Calculated results with some random noise added

| compound | symmetry | system | method | remark | result |
|---|---|---|---|---|---|
| zinc-blende BAs | - | migration of the Na interstitial, singly positive | approximate HSE06 | - | migration barrier in all three dimensions 1.68 eV |
| HfO2 | Pca21 | N on O's site next to Si on Hf's site | approximate HSE06 | N_O–Si_Hf(+5) has rearranged away from the named sites; N_O–Si_Hf(+5) may not be converged; N_O–Si_Hf(+4) has rearranged away from the named sites | transition level ε(5+/4+) measured from the VBM 1.22 eV |
| monoclinic ZrO2 | P21/c | Ga on Zr's site next to Y on Zr's site | approximate HSE06 | the host may rearrange around Ga_Zr–Y_Zr(0); the host may rearrange around Ga_Zr(+1) | binding energy E<sub>b</sub> (positive = bound) for Ga<sub>Zr</sub><sup>+</sup> + Y<sub>Zr</sub><sup>-</sup> -> (Ga<sub>Zr</sub>–Y<sub>Zr</sub>)<sup>0</sup> 1.98 eV |
| GaN | - | defect pair of a Mn substitutional on Ga and a H interstitial defect | approximate HSE06 | - | binding energy E<sub>b</sub> (positive = bound) for Mn<sub>Ga</sub><sup>-</sup> + H<sub>i</sub><sup>+</sup> -> (Mn<sub>Ga</sub>–H<sub>i</sub>)<sup>0</sup> 1.12 eV |
| GaAs | - | migration of the Cl interstitial, singly negative | approximate r2SCAN | - | migration barrier in all three dimensions 1.22 eV |
| Si2N2O | Cmc21 | N on O's site next to O on N's site | approximate HSE06 | - | transition level ε(+/0) measured from the VBM 0.93 eV |
| Si | - | defect pair of substitutional Ga and substitutional Se | approximate HSE06 | at or just beyond a band edge in HSE06 | acceptor ionization energy (0/-) 1.67 eV |
| 3C-SiC | F-43m | defect pair of a C vacancy defect and a Si vacancy defect | approximate HSE06 | v_Si can rearrange into a lower defect | binding energy E<sub>b</sub> (positive = bound) for Vac<sub>C</sub><sup>2+</sup> + Vac<sub>Si</sub><sup>-</sup> -> (Vac<sub>C</sub>–Vac<sub>Si</sub>)<sup>+</sup> 3.28 eV |
| cubic C | Fd-3m | defect pair of substitutional Be and substitutional S | approximate HSE06 | - | binding energy E<sub>b</sub> (positive = bound) for Be<sub>C</sub><sup>2-</sup> + S<sub>C</sub><sup>+</sup> -> (Be<sub>C</sub>–S<sub>C</sub>)<sup>-</sup> 3.52 eV |
| AlN | - | defect pair of a Si substitutional on Al and a Zr substitutional on Al | approximate HSE06 | - | binding energy E<sub>b</sub> (positive = bound) for Si<sub>Al</sub><sup>+</sup> + Zr<sub>Al</sub><sup>-</sup> -> (Si<sub>Al</sub>–Zr<sub>Al</sub>)<sup>0</sup> 0.62 eV |
| cubic CaF<sub>2</sub> | - | defect pair of a Na substitutional on Ca and a Na substitutional on Ca | approximate HSE06 | - | binding energy E<sub>b</sub> (positive = bound) for E<sub>F</sub> at midgap -0.86 eV |
| bulk 2H-MoS<sub>2</sub> | - | migration of the Ni interstitial, net charge 0 | approximate HSE06 | - | migration barrier within the (0 0 1) plane 1.38 eV |
| θ-Al<sub>2</sub>O<sub>3</sub> | - | migration of the Ge interstitial, net charge 0 | approximate r2SCAN | - | migration barrier along [0 1 0] 0.31 eV |
| cubic In<sub>2</sub>O<sub>3</sub> | - | defect pair of a C substitutional on O and a F substitutional on O | approximate HSE06 | the host may rearrange around C_O–F_O(+5); C_O–F_O(+5) may not be converged; the host may rearrange around C_O(+4) | binding energy E<sub>b</sub> (positive = bound) for C<sub>O</sub><sup>4+</sup> + F<sub>O</sub><sup>+</sup> -> (C<sub>O</sub>–F<sub>O</sub>)<sup>5+</sup> -1.04 eV |
| hexagonal La<sub>2</sub>O<sub>3</sub> | P-3m1 | defect pair of a Ge substitutional on La and a La vacancy defect | approximate HSE06 | the host may rearrange around Ge_La–v_La(-4); Ge_La–v_La(-4) may not be converged; some electrons of Ge_La–v_La(-6) may be the host's own; Ge_La–v_La(-6) may not be converged; Ge_La–v_La can rearrange into a lower defect; the host may rearrange around Ge_La–v_La(-6) | transition level ε(4-/6-) measured from the VBM 5.22 eV |
| zinc-blende SiGe | - | defect pair of a C substitutional on Si and a F interstitial defect, long-range-ordered alloy | approximate HSE06 | C_Si–F_i(+1) can rearrange into a lower defect; C_Si(0) can rearrange into a lower defect; F_i(+1) can rearrange into a lower defect; F_i can rearrange into a lower defect | binding energy E<sub>b</sub> (positive = bound) for C<sub>Si</sub><sup>0</sup> + F<sub>i</sub><sup>+</sup> -> (C<sub>Si</sub>–F<sub>i</sub>)<sup>+</sup> 0.16 eV |
| rutile SnO2 | P42/mnm | F on O's site next to F on O's site | approximate HSE06 | - | binding energy E<sub>b</sub> (positive = bound) for E<sub>F</sub> at midgap -0.22 eV |
| monoclinic ZrHfO<sub>4</sub> | Pc | defect pair of a La substitutional on Hf and a Ta substitutional on Hf, long-range-ordered alloy | approximate HSE06 | the host may rearrange around La_Hf–Ta_Hf(+2); the host may rearrange around La_Hf(+1) | binding energy E<sub>b</sub> (positive = bound) for La<sub>Hf</sub><sup>+</sup> + Ta<sub>Hf</sub><sup>+</sup> -> (La<sub>Hf</sub>–Ta<sub>Hf</sub>)<sup>2+</sup> 0.3 eV |
| monoclinic ZnGaInO<sub>4</sub> | P2/m | defect pair of a Hf substitutional on In and a Zn vacancy defect, long-range-ordered alloy | approximate HSE06 | the host may rearrange around Hf_In–v_Zn(+2); a lower state of Hf_In–v_Zn(+2) may be missing; the host may rearrange around v_Zn(+1); a lower state of v_Zn(+1) may be missing | binding energy E<sub>b</sub> (positive = bound) for Hf<sub>In</sub><sup>+</sup> + Vac<sub>Zn</sub><sup>+</sup> -> (Hf<sub>In</sub>–Vac<sub>Zn</sub>)<sup>2+</sup> -0.95 eV |
| ZnSe | - | defect pair of an In substitutional on Zn and a Zn vacancy defect | approximate HSE06 | - | binding energy E<sub>b</sub> (positive = bound) for In<sub>Zn</sub><sup>+</sup> + Vac<sub>Zn</sub><sup>-</sup> -> (In<sub>Zn</sub>–Vac<sub>Zn</sub>)<sup>0</sup> 0.65 eV |